# Neural-network predictions for known or invented materials (not simulated directly)

ML-DFT (r2SCAN) run on Zr2Ca2N3 (P-43m) finished: absorption of a small sphere in water (700 to 1350 nm) = 13.3 μm²/μm³
ML-DFT (r2SCAN) run on Pd2Zn4CaBa (P4/mmm) finished: interband ε2 (1 eV) = 31.3
ML-DFT (r2SCAN) run on Hf6C4As (Cmcm) finished: net moment = 0.000 μB per atom
ML-DFT (r2SCAN) run on CaFeIn (Cmmm) finished: log moment slope with log volume = 0.44
ML-DFT (r2SCAN) run on La2Ru2GeSb (Cm) finished: interband ε2 (0.5 eV) = 30.9
ML-DFT (r2SCAN) run on Co2FeGd2O9 (Cm) finished: predicted least direct gap = 0.61 eV
ML-r2SCAN+rVV10 run on Pm-3m Ca3PN(100) on Pm-3m SrTiO3(110), fit 2 finished: interface dipole = -1.23 eV
ML-DFT (r2SCAN) run on Fe5Ge (Pm-3m), neutral vacancy on the germanium sublattice (VGe), at the Ge-rich extreme finished: change of net moment = 1.13 μB